At the ML-r2SCAN shifted to the HSE06 gap level, Be$_{4}$O$_{7}$Te (F-43m, #216) shows a long-wavelength limit of the optical refractive index n$_{∞}$ of 1.75.
According to ML-r²SCAN, AuMn$_{2}$Sr$_{5}$ (I4/mcm, #140) has a current spin polarisation P of 5 %.
At the ML-r²SCAN level, Y2Ni4Ir2Rh5W (P-3m1) shows a compressional wave velocity of 5.18 km s⁻¹.
According to ML-r2SCAN with HSE06 band edges, O$_{\mathrm{P}}$ in BeP$_{2}$ (C2/c, #15) (growth conditions giving the lowest defect formation energy) (remark: further charges may be stable) has a formation energy at the VBM for charge state 0 of 3.42 eV.
At the ML-HSE level, Ba$_{2}$F$_{8}$Ge (C2/m, #12) shows a high-frequency polarizability α$_{∞}$ of 11.5 Å³ per formula unit.
At the ML-r2SCAN+rVV10 level, Lu(0001) on top of Cs$_{2}$O(0001) shows a closest atomic contact across the interface of 3.89 angstrom.
According to ML-r²SCAN, Co$_{3}$Cr$_{3}$Mo$_{3}$NZn$_{3}$ (I4/mmm, #139) has a root-mean-square Fermi velocity of 2.50 ×10⁵ m/s.
According to ML-r²SCAN, As$_{2}$Cu$_{7}$GaSb$_{2}$ (I4/mmm, #139) has a R(450 nm) of 62.5 %.